Calculated results with some random noise added

{"formula": "gallium(III) nitride", "case": "nearest-neighbor N_i–C_Ga pair", "xc": "approximate hybrid DFT (HSE06)", "binding energy of the complex (positive = bound) for Fermi energy at mid-gap [eV]": 2.26}
{"formula": "4H-SiC", "sg": "P63mc", "case": "S on C's site next to interstitial C", "xc": "approximate hybrid DFT (HSE06)", "remark": "S_C–C_i(+2) is lower with its parts further apart", "binding energy of the complex (positive = bound) for S_C[2+] + C_i[0] ⇌ (S_C–C_i)[2+] [eV]": -0.74}
{"formula": "monoclinic hafnium dioxide", "sg": "P21/c, monoclinic", "case": "nearest-neighbor S_O–Ca_Hf pair", "xc": "approximate hybrid DFT (HSE06)", "binding energy of the complex (positive = bound) for Ca_Hf[2-] + S_O[4+] ⇌ (Ca_Hf–S_O)[2+] [eV]": 2.68}
{"formula": "low quartz (silicon dioxide)", "case": "nearest-neighbor K_i–Mg_Si pair", "xc": "approximate hybrid DFT (HSE06)", "remark": "the host may rearrange around Mg_Si(0)", "binding energy of the complex (positive = bound) for neutral defects [eV]": 7.24}
{"formula": "diamond cubic Si", "sg": "Fd-3m", "case": "C on Si's site next to Pt on Si's site", "xc": "approximate hybrid DFT (HSE06)", "binding energy of the complex (positive = bound) for neutral defects [eV]": 0.91}
{"formula": "2H-molybdenum(IV) sulfide", "case": "nearest-neighbor Se_S–O_S pair", "xc": "approximate hybrid DFT (HSE06)", "binding energy of the complex (positive = bound) for O_S[0] + Se_S[0] ⇌ (O_S–Se_S)[0] [eV]": -0.31}
{"formula": "ordered Hf0.5Zr0.5O2", "sg": "Pc, monoclinic", "case": "nearest-neighbor Y_Hf–La_Zr pair, ordered alloy phase", "xc": "approximate hybrid DFT (HSE06)", "binding energy of the complex (positive = bound) for La_Zr[-] + Y_Hf[-] ⇌ (La_Zr–Y_Hf)[2-] [eV]": -0.41}
{"formula": "beta-gallia", "sg": "C2/m, monoclinic", "case": "nearest-neighbor Zn_Ga–Hf_Ga pair", "xc": "approximate hybrid DFT (HSE06)", "binding energy of the complex (positive = bound) for Fermi energy at the conduction band edge [eV]": 0.63}
{"formula": "indium(III) phosphide", "case": "nearest-neighbor Sn_In–C_P pair", "xc": "approximate hybrid DFT (HSE06)", "binding energy of the complex (positive = bound) for neutral defects [eV]": 2.14}
{"formula": "baddeleyite (zirconium oxide)", "case": "nearest-neighbor O_i–Ta_Zr pair", "xc": "approximate hybrid DFT (HSE06)", "remark": "Ta_Zr–O_i(-2) is lower with its parts further apart", "binding energy of the complex (positive = bound) for Fermi energy at the conduction band edge [eV]": -0.24}
{"formula": "sapphire (aluminium oxide)", "case": "nearest-neighbor Si_Al–N_O pair", "xc": "approximate hybrid DFT (HSE06)", "binding energy of the complex (positive = bound) for N_O[-] + Si_Al[+] ⇌ (N_O–Si_Al)[0] [eV]": 0.93}
{"formula": "germanium", "case": "nearest-neighbor Ga_Ge–Al_Ge pair", "xc": "approximate hybrid DFT (HSE06)", "binding energy of the complex (positive = bound) for Fermi energy at the conduction band edge [eV]": -0.39}
{"formula": "cubic diamond (carbon)", "case": "nearest-neighbor Sn_C–P_C pair", "xc": "approximate hybrid DFT (HSE06)", "remark": "P_C–Sn_C(-1) may not be converged", "binding energy of the complex (positive = bound) for P_C[0] + Sn_C[0] + e⁻ ⇌ (P_C–Sn_C)[-] [eV]": -0.96}